## Nb2Se on Si(110)
ML-r²SCAN with HSE06 band edges results
remark: this method failed a lab check
electron Schottky barrier: 0.4 eV

## Ge(111)–RhSn2 interface
ML-r²SCAN with HSE06 band edges results
remark: this method failed a lab check
electron Schottky barrier: 0.7 eV

## N-terminated diamond(001)–ZrAg interface
ML-r²SCAN with HSE06 band edges results
remark: this method failed a lab check
electron Schottky barrier: 3.5 eV

## ScIr on F-terminated diamond(001)
ML-r²SCAN with HSE06 band edges results
remark: this method failed a lab check
electron Schottky barrier: 0.6 eV

## Si(110)–TiC interface
ML-r²SCAN with HSE06 band edges results
remark: this method failed a lab check
electron Schottky barrier: 0.4 eV

## BP(001)–ScRh interface
ML-r²SCAN with HSE06 band edges results
remark: this method failed a lab check
electron Schottky barrier: 0.9 eV

## N-terminated diamond(001)–ScP interface
ML-r²SCAN with HSE06 band edges results
remark: this method failed a lab check
electron Schottky barrier: 3.4 eV

## Fe5Si3 on InP(001)
ML-r²SCAN with HSE06 band edges results
remark: this method failed a lab check
electron Schottky barrier: 0.3 eV

## GaN(000-1)–Hf5Ga3 interface
ML-r²SCAN with HSE06 band edges results
remark: this method failed a lab check
electron Schottky barrier: 0.8 eV

## 6H-SiC(0001)–MoIr3 interface
ML-r²SCAN with HSE06 band edges results
remark: this method failed a lab check
electron Schottky barrier: 1.8 eV

## La5Si3 on AlAs(001)
ML-r²SCAN with HSE06 band edges results
remark: this method failed a lab check
electron Schottky barrier: 0.4 eV

## Si(001)–HfN interface, with Hf segregated at the interface
ML-r²SCAN with HSE06 band edges results
remark: this method failed a lab check
electron Schottky barrier: 0.4 eV